Approximate values from a learned model for possibly hypothetical materials (not calculations):

Compound	Symmetry	Case	Functional	Remark	Result
CsTaW6Se14	P-6	-	ML-r2SCAN+rVV10	-	energy of formation -0.73 eV per atom
PbHf0.75Ti0.25O3/PbSnO3 on LaLuO3(001)	-	-	an ML model of a dielectric-dependent hybrid + SOC	this method failed a lab check	electron barrier from the first layer into the second -0.57 eV
Cu2InBSe4	I-4	-	ML-r2SCANh	without LO-TO splitting	top optical phonon 533 cm⁻¹
V3Pd on a Si(111) substrate, with H segregated at the interface	-	-	ML-r2SCAN with HSE06 band edges	this method failed a lab check	electron barrier 0.42 eV
Y2MgHfTe6	P-31m	-	ML-r2SCAN+rVV10	-	energy of formation -1.30 eV per atom
Au3Ba4Ge5	I4, #79	-	ML-DFT-r2SCAN	-	predicted band gap 0.00 eV
CaFeNiO6Y	Pc, #7	evaluated at temperature T = 300 K	ML-r2SCAN+U	-	isotopically pure lattice thermal conductivity 4.5 W/(m K)
ordered YBi2SbAs0.5P1.5	R3, #146	-	ML-DFT-r2SCAN	-	predicted band gap 0.06 eV
I41/amd ZrSiO4(100) on P-3m1 Ho2O2Se(01-11)	-	-	ML-r2SCAN+rVV10 with HSE06 band edges	4f levels left out	valence offset (film less substrate) -3.20 eV
fcc Au(100)/tetragonal Bi2O2Se(103) stack	-	-	ML-r2SCAN+rVV10 with HSE06 band edges	this method failed a lab check	electron barrier -0.24 eV
Cl9Ta3Tl2	C2/m, #12	neutral Ta vacancy defect, tantalum-rich environment	ML-r2SCAN+rVV10	-	defect formation energy 2.90 eV
β-(Al0.375Ga0.625)2O3–β-Al0.75In0.5Ga0.75O3 heterointerface, (010) orientation, at the in-plane lattice constant of β-Al0.5Ga1.5O3	-	-	an ML model of a dielectric-dependent hybrid + SOC	this method failed a lab check	hole barrier from the first layer into the second -0.07 eV
I-42d CuGaSe2(101) on Fd-3m Si(100)	-	-	ML-r2SCAN+rVV10 with HSE06 band edges	-	valence offset (film less substrate) -0.34 eV
CO3Sb2	P21/m, #11	neutral Sb vacancy defect, antimony-rich environment	ML-DFT-r2SCAN	-	defect formation energy 2.39 eV
CuMo3O10·H2O	Pnma, #62	-	ML-r2SCAN+U	-	shear modulus 29.5 GPa
ZnSi6Ni2Au	P-42m	-	ML-DFT-r2SCAN	-	shear modulus 43.2 GPa
O2Sb2Te	R-3m, #166	-	ML-r2SCAN and r2SCAN+rVV10	-	electronic permittivity 14.7
cubic neodymium oxide	-	O vacancy defect	ML-DD-RSH-CAM	further charges may be stable; 4f levels left out	transition level above valence band (+1/0) 5.03 eV
R-3m NaInSe2(10-14) on Pnma PtSi(011)	-	-	ML-r2SCAN+rVV10	this method failed a lab check	work of separation 1.00 J/m²
amorphous As89Y11 oxide	-	-	ML-DFT-r2SCAN	a learned potential made the glass	predicted gap with tail states 3.32 eV
SrZr2	P63/mmc, #194	-	ML-PBEsol + SOC	-	resistivity at 300 K 99 μΩ cm
MgPt9Al2	P4/mmm	-	ML-DFT-r2SCAN	-	shear modulus 92 GPa
monolayer GaSe/Pd(100) interface	-	-	ML-r2SCAN+rVV10 with HSE06 band edges	this method failed a lab check	electron barrier 1.20 eV
KO6Os2(001) surface	P-1, #2	-	ML-DFT-r2SCAN	-	work function 3.69 eV